These calculated values have been blurred a little, so none is exact

approximate hybrid DFT (HSE06) gives an O vacancy next to a C substitutional on O in baddeleyite-type hafnium oxide a binding energy (positive if they attract) (C_O(-2) + v_O(+1) → C_O–v_O(-1)) of 1.11 eV.
approximate hybrid DFT (HSE06) predicts that a C vacancy next to a Sc substitutional on Si in 4H-silicon carbide has a transition level above valence band (-1/-2) of 2.72 eV.